Estimates, from a fitted model

Ti3Nb2C3B2 possesses an ML-estimated Poisson's ratio σ of 0.22.
Likewise, Zn₂.₉₉Y₀.₀₁P₂ possesses an ML-estimated Poisson coefficient of 0.28.